| Compound | Symmetry | Functional | Bulk modulus [GPa] |
|---|---|---|---|
| Sc5V4Zn6Rh45 | P-4m2 | ML-DFT-r2SCAN | 232 |
| Ce₄MnGa₃ | Pmm2, orthorhombic | ML-DFT-r2SCAN | 50.3 |
| Sr₄SiSb₂ | I-42d, tetragonal | ML-r2SCAN+rVV10 | 34.7 |
| Cd₅Sb₄W₆ | P4/mmm, tetragonal | ML-DFT-r2SCAN | 85 |